Predictions of a model fitted to DFT (not first-principles results)

Q: What does ML-r²SCAN+rVV10 give for CuKS₄Sc₂ in Cmcm (at 300 K)?
A: The isotopically pure lattice thermal conductivity is 3.7 W/(m K).

Q: What does ML-r²SCAN give for BaRuMoO6 in P312 (at 300 K)?
A: The isotopically pure lattice thermal conductivity is 2.68 W/(m K).